crystal  functional  remark  energy of formation [eV atom⁻¹]
non-crystalline Ta58Si42  ML-r²SCAN  a learned potential made the glass  -0.3